Sr6Co3MoO12 (R32) by ML-r2SCAN+U → G 56 GPa
Mg5Pt2O8F2 (P21/c), temperature: 300 K by ML-r²SCAN → lattice thermal conductivity without isotope scattering 12.5 W/m·K
Ba3ZnRu2O9 (P63/mmc) by ML-r²SCAN → m_e* 5.7 mₑ
Y3Cu5SnPt5O6 (Cmcm) by ML-r²SCAN → K_0 155 GPa
Cs2NaIrCl6 (Pnc2) by ML-r2SCAN+U+rVV10 → hole effective mass 6.0 mₑ
BaLi2CdAg2F12 (C2/m) by ML-r²SCAN → hole effective mass 9.7 mₑ
BaY2CaO5 (Pnma) by ML-r2SCAN, quasi-harmonic to first order → mean linear thermal expansion coefficient at 300 K from r2SCAN 11.0 ppm/K
NaTaO2 (P63/mmc) by ML-r2SCANh → ε_s 10.1